Machine-learning estimates, not calculations

hexagonal gallium mononitride, Cu–W defect pair (Cu_i–W_Ga) by ML-HSE06 (remark: shallow levels aren't counted) → (+4/+3) defect level above the top of the valence band 0.75 eV
2H-WS2 (P63/mmc), interstitial Be next to interstitial Cu by surrogate HSE06 (remark: shallow levels aren't counted) → (+1/0) defect level above the top of the valence band 1.24 eV
4H-carborundum, N–I defect pair (N_i–I_Si) by surrogate HSE06 (remark: shallow levels aren't counted) → (0/-1) defect level above the top of the valence band 2.85 eV
c-diindium trioxide, Zn–Li defect pair (Zn_In–Li_In) by ML-predicted HSE06 (remark: shallow levels aren't counted) → (+1/0) defect level above the top of the valence band 0.65 eV